Machine-learning estimates, not calculations

Formula	Space group	Case	Functional	Result
monoclinic HfO₂	-	Mg–Fe defect pair (Mg_Hf–Feᵢ)	surrogate HSE06	binding energy of the complex for neutral defects (isolated defects minus complex) 5.26 eV
4H-SiC	P63mc	Te on C's site next to interstitial C	ML-estimated HSE06	binding energy of the complex for Fermi energy at the conduction band edge (isolated defects minus complex) 1.42 eV
diamond cubic Si	Fd3̄m	As–Ge defect pair (As_Si–Ge_Si)	ML-estimated HSE06	binding energy of the complex for Fermi energy at the valence band edge (isolated defects minus complex) -0.01 eV